Values estimated by a neural network for materials that may not exist.

amorphous B0.6Ti0.4O1.7 on GaN | ML-r2SCAN with hybrid band edges (remark: a learned potential made the glass; this method failed a lab check) | electron barrier from GaN into B0.6Ti0.4O1.7 1.57 eV